Estimated by a model fitted to DFT

crystal; method; remark; work of separation W_sep [J/m2]
hexagonal Nb2GaC(0001) on a L12 ThRh3(110) substrate; ML-predicted r²SCAN+rVV10; -; 5.1
cubic Pd3Sn(110) on a tetragonal Nb4O5(100) substrate; ML-predicted r²SCAN+rVV10; -; 3.3
Pbcn W2C(010) on R3m CsGeI3(11-20); ML-predicted r²SCAN+rVV10; this method failed a lab check: work of separation; 1.6
cubic LaRu2(100) on a cubic ZrRu(110) substrate; ML-predicted r²SCAN+rVV10; -; 3.6
I4/m Nb4N5(100) on P63mc InN(0001)B; ML-predicted r²SCAN+rVV10; this method failed a lab check: work of separation; 3
γ-Sr2GeSe4(100) on a monoclinic As2Se3(010) substrate; ML-predicted r²SCAN+rVV10; -; 0.4
cubic CoSi(110) on a cubic LaP(100) substrate; ML-predicted r²SCAN+rVV10; this method failed a lab check: work of separation; 1.7
Pm-3m ZrIr3(111) on P-3m1 Ta2C(0001); ML-predicted r²SCAN+rVV10; -; 5.9
hexagonal MoC(10-11) on an orthorhombic FeP2(001) substrate; ML-predicted r²SCAN+rVV10; this method failed a lab check: work of separation; 3.6
Pm-3m TbHg(111) on Im-3m W(111); ML-predicted r²SCAN+rVV10; -; 3.6
rhombohedral TlBiS2(01-12) on a cubic AlAs(100) substrate; ML-predicted r²SCAN+rVV10; -; 1.2
cubic Ba3SnO(100) on an orthorhombic Sb2S3(100) substrate; ML-predicted r²SCAN+rVV10; this method failed a lab check: work of separation; 1.6